Machine-learning estimates, not calculations

With ML-estimated DFT-HSE06, we obtain for N on O's site next to Sn on Y's site in cubic Y2O3 (space group Ia-3) an E_bind for N_{O}⁰ + Sn_{Y}⁺¹ -> (N_{O}–Sn_{Y})⁺¹ (> 0 is attractive) of 0.71 eV.
Calculations on the Fe-As pair (Fe_{Hf}–As_{Hf}) in monoclinic HfO₂ with estimated DFT-HSE06 yield an E_bind for As_{Hf}⁺¹ + Fe_{Hf}⁺¹ -> (As_{Hf}–Fe_{Hf})⁺² (> 0 is attractive) of 0.02 eV.